Task: estimate the ML-HSE06 + spin-orbit coupling result for the junction between AlSb and Al<sub>x</sub>Ga<sub>1−x</sub>As (x = 0.125) on a (110) GaAs substrate (remark: this method failed a lab check).
Answer: conduction-band offset (Al<sub>0.125</sub>Ga<sub>0.875</sub>As minus AlSb) 0.30 eV

Task: estimate the ML-HSE06 + spin-orbit coupling result for the junction between Al<sub>x</sub>Ga<sub>1−x</sub>Sb (x = 0.5625) and In<sub>0.0625</sub>Al<sub>0.3125</sub>Ga<sub>0.625</sub>Sb on a (001) GaSb substrate (remark: this method failed a lab check).
Answer: conduction-band offset (In<sub>0.0625</sub>Al<sub>0.3125</sub>Ga<sub>0.625</sub>Sb minus Al<sub>0.5625</sub>Ga<sub>0.4375</sub>Sb) -0.17 eV

Q: What does ML-HSE06 + spin-orbit coupling give for the junction between MgSe<sub>1−x</sub>Te<sub>x</sub> (x = 0.0625) and In<sub>x</sub>Al<sub>1−x</sub>P (x = 0.875) on a (001) GaSb substrate (remark: this method failed a lab check)?
A: The conduction-band offset (In<sub>0.875</sub>Al<sub>0.125</sub>P minus MgSe<sub>0.9375</sub>Te<sub>0.0625</sub>) is -0.72 eV.

Task: estimate the ML-HSE06 + spin-orbit coupling result for the junction between In<sub>x</sub>Ga<sub>1−x</sub>As (x = 0.5) and In<sub>0.25</sub>Ga<sub>0.75</sub>As<sub>0.25</sub>Sb<sub>0.75</sub> on a (001) InP substrate (remark: this method failed a lab check).
Answer: conduction-band offset (In<sub>0.25</sub>Ga<sub>0.75</sub>As<sub>0.25</sub>Sb<sub>0.75</sub> minus In<sub>0.5</sub>Ga<sub>0.5</sub>As) 0.50 eV

Q: What does ML-HSE06 + spin-orbit coupling give for the junction between Cd<sub>x</sub>Mg<sub>1−x</sub>Te (x = 0.1875) and Zn<sub>x</sub>Mg<sub>1−x</sub>Te (x = 0.4375) on a (110) GaSb substrate (remark: this method failed a lab check)?
A: The conduction-band offset (Zn<sub>0.4375</sub>Mg<sub>0.5625</sub>Te minus Cd<sub>0.1875</sub>Mg<sub>0.8125</sub>Te) is 0.13 eV.

Task: estimate the ML-HSE06 + spin-orbit coupling result for the junction between Ge<sub>1−x</sub>Sn<sub>x</sub> (x = 0.0625) and GaAs on a (001) In<sub>0.125</sub>Al<sub>0.8125</sub>Ga<sub>0.0625</sub>As<sub>0.5</sub>Sb<sub>0.5</sub> substrate (remark: this method failed a lab check).
Answer: conduction-band offset (GaAs minus Ge<sub>0.9375</sub>Sn<sub>0.0625</sub>) 0.18 eV

Q: What does ML-HSE06 + spin-orbit coupling give for the junction between In<sub>0.375</sub>Ga<sub>0.625</sub>As<sub>0.875</sub>Sb<sub>0.125</sub> and GaAs<sub>1−x</sub>Sb<sub>x</sub> (x = 0.6875) on a (001) InP substrate (remark: this method failed a lab check)?
A: The conduction-band offset (GaAs<sub>0.3125</sub>Sb<sub>0.6875</sub> minus In<sub>0.375</sub>Ga<sub>0.625</sub>As<sub>0.875</sub>Sb<sub>0.125</sub>) is 0.54 eV.

Q: What does ML-HSE06 + spin-orbit coupling give for the junction between In<sub>0.25</sub>Al<sub>0.375</sub>Ga<sub>0.375</sub>As and InAs on a (110) InP substrate (remark: this method failed a lab check)?
A: The conduction-band offset (InAs minus In<sub>0.25</sub>Al<sub>0.375</sub>Ga<sub>0.375</sub>As) is -0.44 eV.

Task: estimate the ML-HSE06 + spin-orbit coupling result for the junction between GaSb and AlAs<sub>1−x</sub>Sb<sub>x</sub> (x = 0.3125) on a (001) InAs substrate (remark: this method failed a lab check).
Answer: conduction-band offset (AlAs<sub>0.6875</sub>Sb<sub>0.3125</sub> minus GaSb) -0.04 eV

Q: What does ML-HSE06 + spin-orbit coupling give for the junction between In<sub>x</sub>Ga<sub>1−x</sub>P (x = 0.9375) and InAs<sub>1−x</sub>P<sub>x</sub> (x = 0.8125) on a (001) In<sub>0.0625</sub>Al<sub>0.9375</sub>Sb substrate (remark: this method failed a lab check)?
A: The conduction-band offset (InAs<sub>0.1875</sub>P<sub>0.8125</sub> minus In<sub>0.9375</sub>Ga<sub>0.0625</sub>P) is -0.05 eV.

Q: What does ML-HSE06 + spin-orbit coupling give for the junction between In<sub>0.5625</sub>Ga<sub>0.4375</sub>As<sub>0.0625</sub>Sb<sub>0.9375</sub> and AlSb on a (001) AlSb substrate (remark: this method failed a lab check)?
A: The conduction-band offset (AlSb minus In<sub>0.5625</sub>Ga<sub>0.4375</sub>As<sub>0.0625</sub>Sb<sub>0.9375</sub>) is 0.76 eV.

Task: estimate the ML-HSE06 + spin-orbit coupling result for the junction between GaAs<sub>1−x</sub>P<sub>x</sub> (x = 0.375) and In<sub>x</sub>Ga<sub>1−x</sub>P (x = 0.3125) on a (001) GaAs substrate (remark: this method failed a lab check).
Answer: conduction-band offset (In<sub>0.3125</sub>Ga<sub>0.6875</sub>P minus GaAs<sub>0.625</sub>P<sub>0.375</sub>) 0.05 eV